Estimates for ideal, clean interfaces

At the surrogate r2SCAN+rVV10 level, a film of hexagonal TiB<sub>2</sub>(10-11) on hexagonal YSi<sub>2</sub>(10-10) shows a work of separation of 2.42 J/m². At the surrogate r2SCAN+rVV10 level, a film of TiAl3-type NbGa<sub>3</sub>(001) on cubic Fe(100) shows a work of separation of 3.92 J/m². At the surrogate r2SCAN+rVV10 level, Cmcm NiB(111) on Pm-3m HoHg(110) shows a work of separation of 2.84 J/m². At the surrogate r2SCAN+rVV10 level, a film of L12-ordered CuAu<sub>3</sub>(110) on body-centered cubic Ta(100) shows a work of separation of 4.53 J/m².